Surrogate-model predictions

According to ML-estimated HSE06, the In_Ga substitutional defect paired with one C atom in place of a host Ga atom at nearest-neighbour distance in β-Ga2O3 has a binding energy with the Fermi level at the host's own trapped hole's level of 0.21 eV.

At the ML-HSE06 level, a complex of substitutional Cu on the Hf site and interstitial Na at nearest-neighbour separation in Hf0.5Zr0.5O2 in hafnia's polar orthorhombic form, with Hf and Zr in alternate (001) planes (remark: shallow levels aren't counted) shows a position of the +2/+1 level above the VBM of 0.4 eV.

At the estimated r2SCAN level, Sr substituting N and migrating via a N vacancy in TiN (rock-salt) shows a diffusion barrier of 3.3 eV.

At the ML-estimated HSE06 level, interstitial Mn diffusion in ZnTe (F-43m) (zinc-blende, charge +2) shows a kinetic barrier to long-range diffusion of 0.52 eV.